Estimates, from a fitted model

Columns: ML-estimated Debye temperature Θ_D [K]; ML-estimated thermal conductivity [W m⁻¹ K⁻¹]
Mn₂.₁₂₈₅Fe₀.₀₂₁₅Ir₅B₂ (P4/mbm, No. 127): 300, 10.9
BaAsNiF: 260, 3.52
Mn₀.₉₅Pt₀.₀₅Ga₀.₉₆₁: 390, 15.8
Yb₂PbS₂: 190, 1.40
Ca₅As₃: 310, 2.14
Na₈SnP₄: 310, 1.46
EuCu₂Sb₀.₂As₁.₈: 230, 8.0
As₀.₈P₀.₂: 240, 4.69
LiNGe: 500, 8.5
B4La3Pb4: 250, 11.4
LaMn₀.₇₄₄Fe₀.₁₈₆Sb₂: 230, 3.29
RbGdCdTe₃: 140, 0.77
K2BPd3: 200, 17.4
Mn₅In₄As₅: 230, 2.83
Rb3I2Br5: 110, 0.452
Pt0.6Mo0.4: 370, 32.1
Hf₃Pt₇: 270, 14.5
PdTe₂Cl₆: 160, 1.31
GeNi₂: 340, 22.0
GdB₁₂Ru₄: 640, 20.2
IrFe2: 350, 42.5
KMn₂Bi₂: 140, 1.79
Ca₃Fe₂O₁₈Sr₃W₃: 430, 2.13
CsVTe3: 120, 0.75